{"compound": "LaAl3(BiO3)4", "space_group": "R32", "method": "ML-DFT (r2SCAN)", "estimated band gap [eV]": 3.27}